# ML estimates for real and hypothetical materials (not calculations)

When non-crystalline 38.9Ta2O5-29.2HfO2-19.4MgO-12.5GeO2 (mol%) is calculated with ML-DFT-r2SCAN (remark: a learned potential made the glass), the static dielectric constant is 16.4.
When non-crystalline ZrO1.021N0.653 is calculated with ML-DFT-r2SCAN (remark: a learned potential made the glass), the static dielectric constant is 28.9.
We ran ML-DFT-r2SCAN on non-crystalline 35.1In2O3-48.6ZnO-16.2BaO (mol%) (remark: a learned potential made the glass) and found that its static dielectric constant is 14.6.
When non-crystalline P11S89 is calculated with ML-DFT-r2SCAN (remark: a learned potential made the glass), the static dielectric constant is 5.08.
When non-crystalline Si0.69La0.25Al0.06O0.738N0.738 is calculated with ML-DFT-r2SCAN (remark: a learned potential made the glass), the static dielectric constant is 12.3.
We ran ML-DFT-r2SCAN on amorphous P75Mg25 oxynitride with 18% N (remark: a learned potential made the glass) and found that its static dielectric constant is 5.79.
We ran ML-DFT-r2SCAN on non-crystalline Si0.81Al0.19O0.131N1.182 (remark: a learned potential made the glass) and found that its static dielectric constant is 8.7.
We ran ML-DFT-r2SCAN on amorphous Co91Zr9 oxide (remark: a learned potential made the glass) and found that its static dielectric constant is 14.8.